Approximate values from a learned model for known or invented materials (not simulated directly).

compound  space group  theory  result
CaGe₇P₁₂  Pca2₁, no. 29  ML-r²SCAN+rVV10, quasi-harmonic to first order  α_V/3 at 300 K (r2SCAN) 8.2 10⁻⁶/K
K₅Sr₇Ga₁₄AgP₁₆  Cmcm, no. 63  ML-r²SCAN+rVV10  orientation-averaged linear expansion coefficient α(300 K) 12.9 10⁻⁶/K
Mg₃Cr₂O₉  I4₁md, no. 109  ML-r²SCAN  orientation-averaged linear expansion coefficient α(300 K) 10.1 10⁻⁶/K
Sr₃Ga₃SbZr₂O₁₄  P321, no. 150  ML-r²SCAN  orientation-averaged linear expansion coefficient α(300 K) 7.1 10⁻⁶/K
Nb₅GeAs₂PPdSe₃  R3m, no. 160  ML-r²SCAN  orientation-averaged linear expansion coefficient α(300 K) 8.4 10⁻⁶/K
K₂PdTeSe  Imm2, no. 44  ML-r²SCAN+rVV10, quasi-harmonic to first order  α_V/3 at 300 K (r2SCAN) 19.6 10⁻⁶/K
GeSi₂  P2, no. 3  ML-r²SCAN  orientation-averaged linear expansion coefficient α(300 K) 4.0 10⁻⁶/K
Ta₂C  P3̄1m, no. 162  ML-r²SCAN  orientation-averaged linear expansion coefficient α(300 K) 4.4 10⁻⁶/K
La3YCo8Ag3Ge  P63/mmc  ML-r²SCAN, quasi-harmonic to first order  α_V/3 at 300 K (r2SCAN) 13.3 10⁻⁶/K
Ba3FeO4  R-3  ML-r²SCAN+U  orientation-averaged linear expansion coefficient α(300 K) 14.1 10⁻⁶/K
KLiGa9Ni  I4/mmm  ML-r²SCAN  orientation-averaged linear expansion coefficient α(300 K) 20.5 10⁻⁶/K
Zr2Tb4C5  R-3m  ML-r²SCAN, quasi-harmonic to first order  α_V/3 at 300 K (r2SCAN) 7.4 10⁻⁶/K